an ML model of the study of adsorption in HSE06+D4 (starting from r2SCAN's structures) gives the CaCo2Ga5(110) surface (Immm, #71) a HSE06+D4 adsorption energy of sulfur of -2.08 eV.
ML-BEEF-vdW, on RPBE's structures predicts that the CaZr2V2(001) surface (I4/mmm, #139) has an E_ads(H) from BEEF-vdW of -0.58 eV.
an ML model of the study of adsorption in HSE06+D4 (starting from r2SCAN's structures) gives the Pt2NiSi(101) surface (I4/mcm, #140) a HSE06+D4 adsorption energy of hydrogen of -0.77 eV.
ML-RPBE gives the (100) surface of GeS3 (I-42d) an adsorption energy of atomic hydrogen at the GGA-RPBE level of 0.64 eV.